Estimates, from a fitted model

Columns: ML-estimated bulk modulus [GPa]; ML-estimated hardness H [GPa]; ML-estimated Debye temperature [K]; ML-estimated heat conductivity [W/(cm K)]
Ba7Eu6Cu2O18 (barium europium copper oxide) | 105 6.5 324 0.0267
Zr0.92Ni0.08C0.97 (zirconium nickel carbide) | 221 28.3 683 0.202
La-Ru-Bi compound LaRu4Bi12 | 79 2.30 173 0.0109
cubic Lu-Al-Au compound LuAlAu2 (Fm-3m) | 125 3.30 169 0.242
K0.8Ag0.2S | 20.7 0.97 213 0.0076
Fe4Si2Te3SeS16 | 28.6 2.24 249 0.0155
PrNiIn4 | 71 2.90 232 0.279
Mg0.962Al0.098Si0.0658Ge0.8742O2.989 (Pnma) | 182 13.1 705 0.052
Nb0.9Mn0.1O2 (niobium manganese oxide) | 196 11.0 512 0.0241
Y2CuRhO8 | 145 8.4 430 0.0409
Sm3InC (samarium indium carbide) | 75 4.47 289 0.0221
Nb2AlN | 198 4.60 512 0.236
Cr2O (chromium oxide) | 190 10.2 537 0.109
Yb2Ir2S7 (ytterbium iridium sulfide) | 93 5.00 263 0.0484
CsF4Y | 42.5 1.71 259 0.0189
GaSiTe3 | 32.9 1.66 184 0.0106